Approximate values: calculated results with some random noise added.

The table lists the approximate r²SCAN with HSE06 band edges barrier height ΦBp for Ta on InAlP2(001) (remark: this method failed a lab check: a barrier's change between two contacts on one III–V crystal; this method failed a lab check: a barrier's change between two nitrides or other such compounds on Si or Ge) as about 1.22 eV.
What does approximate r²SCAN with HSE06 band edges give for the barrier height ΦBp of NiSi2 on 6H-SiC(0001) (remark: this method failed its lab check)? 1.98 eV.
With exchange and correlation described by approximate r²SCAN with HSE06 band edges, the barrier height ΦBp for a PdGa/AlP(110) Schottky junction (remark: this method failed its lab check) is about 1.09 eV.
Note on orthorhombic AlInN₂(100) [wurtzite (11-20)] covered by TaN(10-10) [P-62m] (remark: this method failed a lab check: a barrier's change between two metals on one substrate): barrier height ΦBp with approximate r²SCAN+rVV10 with HSE06 band edges is 0.84 eV.
With approximate r²SCAN with HSE06 band edges, the barrier height ΦBp for a TiSi/diamond(110) Schottky junction (remark: this method failed its lab check) is about 0.97 eV.
When cubic Y₂O₃(110) covered by tetragonal CrO₂(100) (remark: this method failed a lab check: a barrier's change between two metals on one substrate) is treated with approximate r²SCAN+rVV10 with HSE06 band edges, the barrier height ΦBp is 2.14 eV.
Using approximate r²SCAN+rVV10 with HSE06 band edges, we find that the barrier height ΦBp for Pm-3m ZrRh3(110) on P-4m2 AlGaAs2(100) [zincblende (110)] (remark: this method failed a lab check: a barrier's change between two metals on one substrate) is about 0.89 eV.
Property: barrier height ΦBp; system: crystalline NbAlN₂ on top of Al₂O₃, interfacial oxygen 2 nm⁻² (remark: a learned potential made the glass; doubtful); approximate r²SCAN with HSE06 band edges value: 5.04 eV.
